Q: What does ML-DFT-r2SCAN give for orthorhombic lithium digermanate (space group Imm2)?
A: The bulk modulus B0 is 75 GPa.

Task: estimate the ML-DFT-r2SCAN result for orthorhombic ZrMnNi4Pd4Pt7Au7 (space group Cmmm).
Answer: bulk modulus B0 192 GPa